According to ML-r²SCAN, RaMo₂O₄(PO₄)₂ (P2₁/c, #14) (at 300 K) has a lattice contribution to the thermal conductivity of 1.69 W/m·K.

At the ML-r²SCAN level, SrAg₃GaSe₄ (C2/c, #15) (at 300 K) shows a lattice contribution to the thermal conductivity of 0.42 W/m·K.

According to ML-r²SCAN, lutetium pyrogermanate (P2₁/c, #14) (at 300 K) has a lattice contribution to the thermal conductivity of 4.7 W/m·K.

At the ML-r2SCAN+rVV10 level, CsScS2 (C2/c) (at 300 K) shows a lattice contribution to the thermal conductivity of 1.45 W/m·K.